Surrogate-model predictions

wurtzite gallium mononitride, Cr–O defect pair (Crᵢ–Oᵢ) by ML-HSE06 (remark: shallow levels aren't counted) => transition level above valence band (0/-1) 2.74 eV
rhombohedral perovskite lanthanum aluminium oxide, Sc–H defect pair (Sc_La–Hᵢ) by ML-HSE06 => binding energy (positive if they attract) (Sc_La(0) + H_i(+1) → Sc_La–H_i(+1)) 0.49 eV
monoclinic HfO2 (P21/c), Nb on Hf's site next to interstitial Li by surrogate HSE06 => binding energy (positive if they attract) (Nb_Hf(-1) + Li_i(0) → Nb_Hf–Li_i(-1)) 0.37 eV
β-Ga2O3 (C2/m), As on O's site next to Hf on Ga's site by ML-estimated HSE06 => binding energy (positive if they attract) (As_O(+5) + Hf_Ga(+1) → As_O–Hf_Ga(+6)) -1.78 eV
wurtzite aluminium nitride, Zr–C defect pair (Zr_Al–Cᵢ) by estimated HSE06 => binding energy (positive if they attract) (Zr_Al(+1) + C_i(0) → Zr_Al–C_i(+1)) 0.85 eV
3C-SiC (F-43m), Cl on C's site next to Sn on C's site by surrogate HSE06 (remark: shallow levels aren't counted) => transition level above valence band (+3/+2) 1.38 eV
α-quartz germanium(IV) oxide, Hf–Sn defect pair (Hf_Ge–Sn_Ge) by ML-predicted HSE06 => binding energy (positive if they attract) (Hf_Ge(0) + Sn_Ge(0) → Hf_Ge–Sn_Ge(0)) -0.07 eV
bixbyite diindium trioxide, C hopping between interstitial positions, net charge +4 by surrogate r2SCAN => migration barrier 1.77 eV